Estimates for ideal, clean interfaces

crystal; functional; work of separation [J/m²]
RbLaSe2(10-14) on RbAu(100); estimated r²SCAN+rVV10; 0.44
trigonal GeO2(10-11) on Rb2PbCl6(110); estimated r²SCAN+rVV10; 0.32